ML-r²SCAN+rVV10 gives monolayer α-In₂Se₃ (tetrahedral indium down)/vanadium disulfide a unrelaxed work of separation of 0.2 J/m². ML-r²SCAN+rVV10 predicts that monolayer zirconium diselenide/hafnium ditelluride has a unrelaxed work of separation of 0.2 J/m².